Estimates for ideal, clean interfaces

hexagonal AlN (10-10)/orthorhombic SrCO3 (001) | ML-predicted r2SCAN+rVV10 | W_sep 2.1 J/m2
hexagonal Ti (10-11)/6H SiC (0001)B | ML-predicted r2SCAN+rVV10 (remark: this method failed a lab check: work of separation) | W_sep 6 J/m2